# Output of a DFT surrogate

ML-r²SCAN run on orthorhombic Ca2Co2SiC in Immm finished: elastic constant (C12) = 61 GPa
ML-r2SCAN+U run on rhombohedral Cu3Mg16O19 in R-3, temperature: 300 K finished: median free path (heat carriers) = 62 nm
ML-r2SCAN+rVV10 shifted to the HSE06 gap run on orthorhombic SH3N5 in P2_12_12_1 finished: refractive index at long wavelengths = 1.72
ML-r²SCAN run on PdCo2 in P4/nmm finished: resistivity times mean free path along worst axis = 12.8 ×10⁻¹⁶ Ω m²